two-layer NbMoS4 by ML-r2SCAN+rVV10 (remark: this method failed a lab check) => work of separation 0.38 J/m²